Task: estimate the ML-r2SCAN result for Ga3Sr on an a-HfO2 substrate (remark: a learned potential made the glass; this method failed a lab check).
Answer: metal gate effective work function 3.3 eV

Task: estimate the ML-r2SCAN result for Mo3Ir on an a-ZrO2 substrate (remark: a learned potential made the glass; this method failed a lab check).
Answer: metal gate effective work function 4.1 eV

Task: estimate the ML-r2SCAN result for largely disordered La3Mg on an a-Al2O3 substrate, with 4.5 O/nm² at the interface (remark: a learned potential made the glass; this method failed a lab check).
Answer: metal gate effective work function 3.1 eV

Q: What does ML-r2SCAN give for ReY on an a-HfO2 substrate, with 7 O/nm² at the interface (remark: a learned potential made the glass; this method failed a lab check)?
A: The metal gate effective work function is 3.4 eV.

Task: estimate the ML-r2SCAN result for crystalline Ti3V on an a-HfSiO4 substrate (remark: a learned potential made the glass; this method failed a lab check).
Answer: metal gate effective work function 3.9 eV

Task: estimate the ML-r2SCAN result for crystalline zirconium carbide on an a-Al2O3 substrate (remark: a learned potential made the glass; this method failed a lab check).
Answer: metal gate effective work function 4.3 eV

Task: estimate the ML-r2SCAN result for AlBe on an a-SiO2 substrate (remark: a learned potential made the glass; this method failed a lab check).
Answer: metal gate effective work function 3.8 eV

Q: What does ML-r2SCAN give for crystalline Ir3Cu on an a-Al2O3 substrate, with 4.5 O/nm² at the interface (remark: a learned potential made the glass; this method failed a lab check)?
A: The metal gate effective work function is 5.9 eV.

Q: What does ML-r2SCAN give for AgNi on an a-ZrO2 substrate (remark: a learned potential made the glass; this method failed a lab check)?
A: The metal gate effective work function is 4.1 eV.

Task: estimate the ML-r2SCAN result for Sb3Ta on an a-ZrO2 substrate (remark: a learned potential made the glass; this method failed a lab check).
Answer: metal gate effective work function 4.6 eV

Q: What does ML-r2SCAN give for W3Zr on an a-HfO2 substrate, with 7 O/nm² at the interface (remark: a learned potential made the glass; this method failed a lab check)?
A: The metal gate effective work function is 3.9 eV.

Task: estimate the ML-r2SCAN result for Sc3Pd on an a-HfO2 substrate (remark: a learned potential made the glass; this method failed a lab check).
Answer: metal gate effective work function 3.3 eV

Q: What does ML-r2SCAN give for ReRh on an a-HfO2 substrate (remark: a learned potential made the glass; this method failed a lab check)?
A: The metal gate effective work function is 4.4 eV.

Task: estimate the ML-r2SCAN result for largely disordered Zr3Ni on an a-HfO2 substrate (remark: a learned potential made the glass; this method failed a lab check).
Answer: metal gate effective work function 3.6 eV

Task: estimate the ML-r2SCAN result for IrPd on amorphous HfO2 (remark: a learned potential made the glass; this method failed a lab check).
Answer: metal gate effective work function 4.8 eV

Task: estimate the ML-r2SCAN result for NbHf on amorphous SiO2 (remark: a learned potential made the glass; this method failed a lab check).
Answer: metal gate effective work function 3.8 eV